Estimated by a model fitted to DFT

surrogate r2SCAN+rVV10 run on film of L12 Ni3Si (111) on L12 ScRh3 (111) finished: W_sep = 4.1 J/m^2
surrogate r2SCAN+rVV10 run on Pm-3m YZn(110) on F-43m InAs(110) (remark: this method failed a lab check: work of separation) finished: W_sep = 1.88 J/m^2
surrogate r2SCAN+rVV10 run on film of cubic ScAl3 (110) on rhombohedral Ni3Se2 (01-12) finished: W_sep = 1.91 J/m^2
surrogate r2SCAN+rVV10 run on YTaO4 (−111)/Zr (0001) interface (remark: this method failed a lab check: a work of adhesion's change between two substrates) finished: W_sep = 2 J/m^2
surrogate r2SCAN+rVV10 run on film of hexagonal TaB2 (10-12) on rhombohedral Sb2Te3 (0001) (remark: this method failed a lab check: work of separation) finished: W_sep = 1.64 J/m^2
surrogate r2SCAN+rVV10 run on film of hexagonal NbAu2 (11-20) on cubic YSe (100) finished: W_sep = 2.06 J/m^2
surrogate r2SCAN+rVV10 run on film of tetragonal V3B2 (100) on trigonal HfS2 (0001) (remark: this method failed a lab check: work of separation) finished: W_sep = 1.84 J/m^2
surrogate r2SCAN+rVV10 run on film of A15 Nb3Au (100) on cubic CsPbCl3 (100) (remark: this method failed a lab check: work of separation) finished: W_sep = 1.57 J/m^2
surrogate r2SCAN+rVV10 run on film of TiSi2 (010) (Cmcm) on cubic Nb3Al2C (100) finished: W_sep = 3.74 J/m^2
surrogate r2SCAN+rVV10 run on Y(0001) on SrMoO3(110) (cubic perovskite structure) (remark: this method has passed no lab check, and failed one on pairs that react) finished: W_sep = 3 J/m^2
surrogate r2SCAN+rVV10 run on film of orthorhombic CuSbS2 (001) on tetragonal InGaAs2 (001) [zincblende (100)] finished: W_sep = 0.62 J/m^2
surrogate r2SCAN+rVV10 run on R-3c Al2O3(0001) on P63/mmc BaAgSb(0001) finished: W_sep = 1.25 J/m^2
surrogate r2SCAN+rVV10 run on Pnma Ni2Si(100) on P21/c TaON(100) (remark: this method failed a lab check: work of separation) finished: W_sep = 1.44 J/m^2
surrogate r2SCAN+rVV10 run on film of tetragonal ScVO4 (101) on trigonal ZrSe2 (0001) finished: W_sep = 0.36 J/m^2
surrogate r2SCAN+rVV10 run on film of cubic MgAg (100) on fcc Ag (111) finished: W_sep = 1.97 J/m^2
surrogate r2SCAN+rVV10 run on film of β-W (100) on cubic Ca3BiN (110) (remark: this method failed a lab check: work of separation) finished: W_sep = 2.17 J/m^2